Compound & Symmetry & System & Theory & Migration barrier [eV] \\
\hline
MgAs$_2$F$_{12}$ & P-1, triclinic & F vacancy diffusion, ion charge: -1, path: the easiest & ML-r2SCAN+rVV10 on a learned potential's paths & 0.52 \\
SrTiO$_3$ (strontium titanate) & Pm-3m, cubic & O vacancy diffusion, ion charge: -2, path: the easiest & ML-r2SCAN on a learned potential's paths & 0.55 \\
Bi$_2$S$_3$ (bismuth sulfide) & Pnma, orthorhombic & S vacancy diffusion, ion charge: -2, path: the easiest & ML-r2SCAN+rVV10 on a learned potential's paths & 0.62 \\
Li$_2$Zn$_3$SiGeS$_8$ & Pmn2$_1$, orthorhombic & Li vacancy diffusion, ion charge: 1, path: the easiest & ML-r2SCAN on a learned potential's paths & 0.74 \\
copper tantalum fluoride CuTaF$_6$ & P4$_2$/mcm, tetragonal & F vacancy diffusion, ion charge: -1, path: the easiest & ML-HSE06 on a learned potential's paths & 0.33 \\
Ag$_2$CdGeS$_4$ & I-42m, tetragonal & S vacancy diffusion, ion charge: -2, path: the easiest & ML-r2SCAN on a learned potential's paths & 0.70 \\
CaO & Fm-3m & O migration by the vacancy mechanism, charge: -2, path: the easiest & ML-r2SCAN on a learned potential's paths & 2.02 \\
CoO (cobalt(II) oxide) & Pmma, orthorhombic & Co vacancy diffusion, path: the easiest & ML-r2SCAN on a learned potential's paths & 0.76 \\
SrLuCuSeS$_2$ & Cmcm, orthorhombic & Se vacancy diffusion, ion charge: 1, path: the easiest & ML-r2SCAN on a learned potential's paths & 1.70 \\
intermetallic Fe$_3$W & Fm-3m, cubic & Fe interstitial migration, path: the easiest & ML-r2SCAN on a learned potential's paths & 0.30 \\
CdScPSe & R3m, rhombohedral & Cd vacancy diffusion, ion charge: 2, path: the easiest & ML-HSE06 on a learned potential's paths & 0.64 \\
lanthanum palladium gallium germanide La$_2$Pd$_4$GaGe & Pm, monoclinic & Pd vacancy diffusion, path: the easiest & ML-r2SCAN on a learned potential's paths & 0.88 \\
Lu3Sc5O12 & Ia-3d & Lu migration by the interstitial mechanism, charge: 3, path: the easiest & ML-r2SCAN on a learned potential's paths & 1.75 \\
AlSiS$_3$ & P-1, triclinic & S interstitial migration, ion charge: 2, path: the easiest & ML-HSE06 on a learned potential's paths & 0.71 \\
Y$_2$Ge$_{10}$Bi$_6$As$_{19}$ & P4/nmm, tetragonal & As vacancy diffusion, path: the easiest & ML-r2SCAN+rVV10 on a learned potential's paths & 0.87 \\
MnO (manganese(II) oxide) & Fm-3m, cubic & Mn vacancy diffusion, ion charge: 2, path: the easiest & ML-HSE06 on a learned potential's paths & 0.86 \\
HgZn2O3 & R-3m & Zn migration by the vacancy mechanism, charge: 2, path: the easiest & ML-HSE06 on a learned potential's paths & 0.79 \\
lead bismuth telluride PbBi$_2$Te$_4$ & C2/c, monoclinic & Te vacancy diffusion, path: the easiest & ML-HSE06 on a learned potential's paths & 1.08 \\
cadmium magnesium selenide CdMg$_7$Se$_8$ & F-43m, cubic & Se interstitial migration, path: the easiest & ML-HSE06 on a learned potential's paths & 0.48 \\
La(HF)(BF4)2F & P21/m & H migration by the vacancy mechanism, charge: 1, path: the easiest & ML-HSE06 on a learned potential's paths & 1.37 \\
BaLu2Te4 & Pnma & Te migration by the vacancy mechanism, charge: -2, path: the easiest & ML-r2SCAN on a learned potential's paths & 1.31 \\
rubidium potassium copper phosphide RbKCuP & Pbcm, orthorhombic & K interstitial migration, ion charge: 3, path: the easiest & ML-r2SCAN+rVV10 on a learned potential's paths & 0.11 \\
GaNbO4 & C2/m & O migration by the vacancy mechanism, charge: -2, path: the easiest & ML-r2SCAN on a learned potential's paths & 0.76 \\
CdTe (cadmium telluride) & F-43m, cubic & Cd interstitial migration, ion charge: 2, path: the easiest & ML-HSE06 on a learned potential's paths & 0.49 \\
Y$_2$O$_2$(CN$_2$) (yttrium oxycyanamide) & P-3m1, trigonal & Y vacancy diffusion, ion charge: 3, path: the easiest & ML-HSE06 on a learned potential's paths & 2.58 \\
Co4Al13 & C2/m & Al migration by the vacancy mechanism, path: the easiest & ML-r2SCAN on a learned potential's paths & 0.52 \\
ZnGeSe2 & I-42d & Zn migration by the vacancy mechanism, charge: 2, path: the easiest & ML-r2SCAN on a learned potential's paths & 0.87 \\
LiSi$_3$BO$_8$ & P1, triclinic & O vacancy diffusion, ion charge: -2, path: the easiest & ML-r2SCAN on a learned potential's paths & 0.98 \\
Ga3AlAs4 & I-42m & Al migration by the interstitial mechanism, charge: 3, path: the easiest & ML-r2SCAN on a learned potential's paths & 1.01 \\
zinc molybdenum oxide Zn$_3$MoO$_6$ & P3, trigonal & Mo vacancy diffusion, ion charge: 2, path: the easiest & ML-r2SCAN on a learned potential's paths & 2.24 \\
GaSi8B18As4 & I-42d & As migration by the interstitial mechanism, path: the easiest & ML-HSE06 on a learned potential's paths & 1.01 \\
W2ZnGeS4 & Pmn2_1, no. 31 & W vacancy hopping, ion charge: 1, path: the easiest & ML-r2SCAN on a learned potential's paths & 2.75 \\